Estimates for ideal, clean interfaces

trigonal ZrTe2 (0001) grown on L21 Co2FeAl (111) by ML-r²SCAN+rVV10 => interfacial work of separation 2.2 J m-2
Y (0001) on a ζ-Fe2N-type V2C (111) substrate by ML-r²SCAN+rVV10 (remark: this method has passed no lab check, and failed one on pairs that react) => interfacial work of separation 3.3 J m-2
tetragonal Zr9S2 (001) grown on cubic YSb (100) by ML-r²SCAN+rVV10 => interfacial work of separation 1.9 J m-2
L10 NbIr (100) grown on NaCl-type ErAs (100) by ML-r²SCAN+rVV10 => interfacial work of separation 2.9 J m-2
tetragonal Li2CN2 (101) grown on tetragonal ZrO2 (101) by ML-r²SCAN+rVV10 => interfacial work of separation 0.8 J m-2
orthorhombic AuSn4 (010) grown on cubic AgBr (100) by ML-r²SCAN+rVV10 (remark: this method failed a lab check: work of separation) => interfacial work of separation 0.5 J m-2
cubic TiIr3 (100) grown on hexagonal Zn (0001) by ML-r²SCAN+rVV10 => interfacial work of separation 3.9 J m-2
Pm-3m YbHg(110) on I4/mcm Nb5Si3(101) by ML-r²SCAN+rVV10 => interfacial work of separation 2.5 J m-2